Rough figures, taken from calculations and perturbed at random.

Using approximate r2SCAN, we find that the segregation free energy at grain boundaries (ΔF_seg) for the Ru host with Re solute at T = 800 K is about -0.39 eV.
Approximate r2SCAN | Ga vacancy in wurtzite GaN (P63mc) | E(0/+1) - E_VBM | 0.08 eV
The approximate PBE0 number for the metastable E(-1/0) - E_VBM of the Mg_Hf-C_O associate in o-hafnium oxide (Pca21) is about 3.94 eV.
When the Hf_Al-Ge_Al associate in corundum (alumina) is treated with approximate r2SCAN, the metastable E(0/+1) - E_VBM is about 3.73 eV.
The approximate r2SCAN (VASP, relaxed, spin orbit: False) functional places the Φ_Bn shift for In_Si at the a-Pt0.50Si0.50/Si contact (plane 4, site 1, 4 Si neighbours, sample 4) at 0.07 eV.
The approximate r2SCAN value of the metastable E(+3/+4) - E_VBM for the Zn_Ga-C_O associate in monoclinic gallium oxide is 0.41 eV.
